Estimates, from a fitted model

# ML-estimated static permittivity
BaWS4 (barium tungsten sulfide): 10.1
F14HgMo2: 6.0
NaAg2BP2O8: 8.5
Hf0.5Zr0.5V2O7 (hafnium zirconium vanadium oxide): 14.3
Cd2VHO5: 10.6
Pb2ZnS3: 34.7
DyCrO2.98Se0.02: 18.6
DyAsS4: 10.8